Estimated by a model fitted to DFT

When C migration by the interstitial mechanism in CdTe [F-43m] (zinc-blende, charge +2) is calculated with ML-HSE06 hybrid DFT, the migration barrier is 0.91 eV.

We ran surrogate HSE06 hybrid DFT on migration of the Ru interstitial in cuprite copper(I) oxide (charge state +1) and found that its migration barrier is 0.99 eV.

We ran surrogate r2SCAN meta-GGA on migration of the S interstitial in tetragonal zirconium dioxide (charge state -2) and found that its migration barrier is 1.21 eV.

When diffusion of the In_Si-V_Si complex in 4H-silicon carbide (charge state -2) is calculated with surrogate r2SCAN meta-GGA, the migration barrier is 3.65 eV.

When diffusion of the Se_Si-V_Si complex in diamond-cubic silicon (charge state -1) is calculated with estimated r2SCAN meta-GGA, the migration barrier is 1.73 eV.